Estimates, from a fitted model

# ML-estimated v_L [m/s]; ML-estimated enthalpy of formation [eV/atom]
Hg3As1.75P0.25 | 2592, 0.06
Na0.08Li0.92LaC2N4 | 5605, -0.78
Cu2Ga0.04Si0.96Se3 | 4016, -0.38
Sr3Er2Ga6O15 | 5551, -2.85